the Ca-terminated CaZrO3(010)–Cr(110) interface was studied in ML-r2SCAN+rVV10 with HSE06 band edges, where its n-type barrier height equals 1.3 eV.

Hf3Si/amorphous Al2O3 was studied in ML-r²SCAN (remark: a learned potential made the glass), where its unrelaxed W_ad equals 2.9 J/m2.

Within ML-r²SCAN, the (01-18) surface of Mg3Rh4Si (space group R-3m) is found to have an E_vac − E_F of 4.3 eV.

VOs2 (space group Fd-3m) was studied in ML-r²SCAN, where its ΔE_f equals 0.0 eV/atom.

Y3Si/amorphous HfO2, with 7 O/nm² at the interface was studied in ML-r²SCAN (remark: a learned potential made the glass; this method failed a lab check), where its effective work function (EWF) equals 3.3 eV.

Within ML-r2SCAN+rVV10 with HSE06 band edges, the orthorhombic Al2TiO5(010)/hexagonal MoSe2(0001) heterojunction is found to have a band offset VBM(film) − VBM(substrate) of -3.7 eV.

tetragonal Bi2O2Se(103) on bcc W(100) was studied in ML-r2SCAN+rVV10 (remark: this method failed a lab check), where its work of separation W_sep equals 3.0 J/m2.

amorphous Mo70Lu30 oxide was studied in ML-r²SCAN (remark: a learned potential made the glass), where its low-frequency dielectric constant equals 12.

Na2MgO2 (space group P21/c) was studied in ML-r2SCAN+U, where its ΔE_f equals -2.0 eV/atom.

R-3m KYS2(10-14) on P-62m CaAgP(10-10) was studied in ML-r2SCAN+rVV10 with HSE06 band edges, where its band offset VBM(film) − VBM(substrate) equals -2.8 eV.

Fm-3m Cs2PtCl6(100) on I-42d CuGaS2(101) was studied in ML-r2SCAN+rVV10 with HSE06 band edges, where its band offset VBM(film) − VBM(substrate) equals -1.4 eV.

Within ML-r²SCAN, an Y2C/BAs(001) Schottky junction is found to have an interface energy E_int of -0.9 J/m2.

Within ML-r²SCAN, Mn4N15In (space group P4/mmm) is found to have an ω_p of 2.0 eV.

Within ML-r²SCAN, Mg6PtAu2 (space group P-62m) is found to have an ω_p of 5.9 eV.

Within ML-r2SCAN+rVV10, RbInSnCl6 (space group P312) is found to have an effective hole mass of 13 m_0.

Zr9InGa4N17 (space group Pnma) was studied in ML-HSE06, where its predicted energy gap equals 1.8 eV.

A V_O^{0} center in Sr4Nb2O9 (space group P21/c) (oxygen chemical potential at its upper limit) was studied in ML-HSE06, where its ΔE_f equals 6.1 eV.

amorphous Sb35P12Se53 was studied in ML-r2SCAN with HSE06's shift (remark: a learned potential made the glass; this method failed a lab check), where its predicted Tauc gap energy E_T equals 1.2 eV.

Within ML-HSE06, K2LaBiO4 (space group P2/m) is found to have a high-frequency relative permittivity of 4.0.

the β-Al0.25In0.25Ga1.5O3/β-Al1.25In0.5Ga0.25O3 interface, coherently strained to (010)-oriented β-In0.25Ga1.75O3 was studied in an ML model of a dielectric-dependent hybrid + SOC (remark: this method failed a lab check), where its band offset VBM(first layer) − VBM(second layer) equals 0.2 eV.

Pt3Cu4Ge (space group Immm) was studied in ML-r2SCAN, from the Fermi surface, where its ⟨ω_p⟩ equals 5.2 eV.

a hexagonal Y5Ge3(0001) contact on tetragonal Ga2AsP(100) [zincblende (110)] was studied in ML-r2SCAN+rVV10 with HSE06 band edges (remark: this method failed a lab check), where its n-type barrier height equals 1.0 eV.

MgBe3Te4 (space group C2) was studied in ML-r2SCAN+rVV10, where its effective hole mass equals 0.5 m_0.

Within ML-r2SCAN+rVV10, PtIrS4 (space group P2/m) is found to have an ω_p of 3.2 eV.